Surrogate-model predictions

When P4/mmm TaRu(110) on Fd-3m YNi2(111) is calculated with ML-r2SCAN+rVV10, the work of separation is 3.84 J/m².